Estimates for ideal, clean interfaces

Task: estimate the ML-predicted r²SCAN+rVV10 result for Fd-3m LaMg2(111) on P63/mmc GaS(0001) (remark: this method failed a lab check: work of separation).
Answer: interfacial work of separation 0.7 J/m²

Q: What does ML-predicted r²SCAN+rVV10 give for HoTl(110) [Pm-3m] on TaNi3(100) [Pmmn]?
A: The interfacial work of separation is 3.3 J/m².

Q: What does ML-predicted r²SCAN+rVV10 give for Pbam Y4C5(010) on Cmcm Al2TiO5(010) (remark: this method failed a lab check: work of separation)?
A: The interfacial work of separation is 1.7 J/m².

Q: What does ML-predicted r²SCAN+rVV10 give for MoC(10-10) [P-6m2] on YPt2(110) [Fd-3m]?
A: The interfacial work of separation is 3.7 J/m².

Task: estimate the ML-predicted r²SCAN+rVV10 result for Fm-3m Ir2P(111) on Im-3m Fe(111).
Answer: interfacial work of separation 4.9 J/m²

Q: What does ML-predicted r²SCAN+rVV10 give for I4/mmm TiAl3(001) on Pnma K2SO4(001) (remark: this method failed a lab check: work of separation)?
A: The interfacial work of separation is 0.4 J/m².

Q: What does ML-predicted r²SCAN+rVV10 give for Li3Sb(111) [Fm-3m] on BaAgP(11-20) [P63/mmc]?
A: The interfacial work of separation is 0.9 J/m².

Task: estimate the ML-predicted r²SCAN+rVV10 result for HfRu(111) [Pm-3m] on CoAl(110) [Pm-3m].
Answer: interfacial work of separation 4.3 J/m²

Q: What does ML-predicted r²SCAN+rVV10 give for TaP(001) [I41md] on NbAs(001) [I41md]?
A: The interfacial work of separation is 6.5 J/m².

Task: estimate the ML-predicted r²SCAN+rVV10 result for PaAs(100) [Fm-3m] on BeO2H2(001) [P212121] (remark: this method failed a lab check: work of separation).
Answer: interfacial work of separation 0.7 J/m²

Task: estimate the ML-predicted r²SCAN+rVV10 result for P63/mcm Hf5Ge3(10-11) on R-3m RbSmO2(10-14) (remark: this method failed a lab check: work of separation).
Answer: interfacial work of separation 1.4 J/m²

Q: What does ML-predicted r²SCAN+rVV10 give for BaAg2(011) [Imma] on GaN(10-10) [P63mc] (remark: this method failed a lab check: work of separation)?
A: The interfacial work of separation is 1.3 J/m².